- NdAu4B4 in P42/nmc: ML-r2SCAN elastic modulus c44 38.7 GPa
- YMn2Si2 in I4/mmm: ML-r2SCAN elastic modulus c44 96.1 GPa
- Y4In3Ta in P4/mmm: ML-r2SCAN elastic modulus c44 55.3 GPa
- Sn12CaGa10 in I-43m: ML-r2SCAN elastic modulus c44 17.0 GPa